Estimates, from a fitted model

Bear in mind that the Cs-Ni compound CsNi has an ML-estimated surface electron affinity of 2.50 electronvolts.